{"formula": "YCu4Pd", "sg": "Pmma", "case": "(001) surface", "xc": "ML-r²SCAN", "E_ads(H) from r2SCAN [eV]": -0.65}